Zr2GeSiTe2 in P-4m2 by ML-r2SCAN+rVV10 → imaginary dielectric function ε_2(633 nm) 10.5
HfInCo2Ni4Pt in P3m1 by ML-r²SCAN → imaginary dielectric function ε_2(633 nm) 22.2
Bi-Ga-Os compound Bi12GaOs20 in I23 by ML-r²SCAN → imaginary dielectric function ε_2(633 nm) 27.0
Mg2ZrIr in F-43m by ML-r²SCAN → imaginary dielectric function ε_2(633 nm) 19.3
Ru2Ag4SnGe3 in P-4m2 by ML-r²SCAN → imaginary dielectric function ε_2(633 nm) 17.7
U-Pt-Ga compound UPtGa in P6_3/mmc by ML-r²SCAN → imaginary dielectric function ε_2(633 nm) 22.7
Nb3CrGa3Si2 (niobium chromium gallium silicide) in P-62m by ML-r²SCAN → imaginary dielectric function ε_2(633 nm) 23.5
Sc6Ir5Si (scandium iridium silicide) in Immm by ML-r²SCAN → imaginary dielectric function ε_2(633 nm) 10.9
AgAu6Al2 in Amm2 by ML-r²SCAN → imaginary dielectric function ε_2(633 nm) 17.0
Sc10Ge3Si3 in P-62m by ML-r²SCAN → imaginary dielectric function ε_2(633 nm) 20.7
Ta4GeN in C2/m by ML-r²SCAN → imaginary dielectric function ε_2(633 nm) 23.7
Au8TiSb2 (gold titanium antimonide) in C2/m by ML-r²SCAN → imaginary dielectric function ε_2(633 nm) 25.9
Si4AsSeS2 in P2/m by ML-r2SCAN+rVV10 → imaginary dielectric function ε_2(633 nm) 5.7
Ra3Sr2La6O4 in Cmm2 by ML-r²SCAN → imaginary dielectric function ε_2(633 nm) 9.2
Hf6CAs3 in P21/m by ML-r²SCAN → imaginary dielectric function ε_2(633 nm) 18.0
Mg-Pt-Au compound Mg6Pt5Au in C2/m by ML-r²SCAN → imaginary dielectric function ε_2(633 nm) 16.3
Ca-Ni-Cu compound Ca8NiCu2 in C2/m by ML-r2SCAN+rVV10 → imaginary dielectric function ε_2(633 nm) 7.4
Mg6Ga5Ge (magnesium gallium germanide) in Cmmm by ML-r²SCAN → imaginary dielectric function ε_2(633 nm) 15.4
TlCuPaSe4 in P21/m by ML-r²SCAN → imaginary dielectric function ε_2(633 nm) 10.7
Ba-Zn-Ag compound Ba3Zn2Ag2 in C2/m by ML-r²SCAN → imaginary dielectric function ε_2(633 nm) 9.8
Sc3Ni2In in P4/mmm by ML-r²SCAN → imaginary dielectric function ε_2(633 nm) 10.9
Rh-In-Sn compound Rh3InSn2 in Cmcm by ML-r²SCAN → imaginary dielectric function ε_2(633 nm) 12.6
La3Ir4Al2Ge2 in Immm by ML-r²SCAN → imaginary dielectric function ε_2(633 nm) 17.5
Dy3Cu4B6Pd2 in I4/mmm by ML-r²SCAN → imaginary dielectric function ε_2(633 nm) 12.3
ε-Fe2N-type V2C by ML-r²SCAN → imaginary dielectric function ε_2(633 nm) 28.2
BaAu12B6 (barium gold boride) in R-3m by ML-r²SCAN → imaginary dielectric function ε_2(633 nm) 15.3
CaS3In3 in Pmmn by ML-r²SCAN → imaginary dielectric function ε_2(633 nm) 4.5
Ca8Ga2Au3 in Cmmm by ML-r²SCAN → imaginary dielectric function ε_2(633 nm) 11.6
LaSn6Se8 (lanthanum tin selenide) in Fm-3m by ML-r2SCAN+rVV10 → imaginary dielectric function ε_2(633 nm) 16.8
Ge3Pd12Pt in P4/mmm by ML-r²SCAN → imaginary dielectric function ε_2(633 nm) 30.6
Ca2Ge (calcium germanide) in P6_3/mmc by ML-r²SCAN → imaginary dielectric function ε_2(633 nm) 21.3
Sn4C7 (tin carbide) in P2_1/c by ML-r²SCAN → imaginary dielectric function ε_2(633 nm) 8.2